the 9R polytype of BaIrO$_{3}$(10$\bar{1}$1) surface (space group R$\bar{3}$m) was studied in ML-r²SCAN, where its vacuum work function equals 3.27 eV.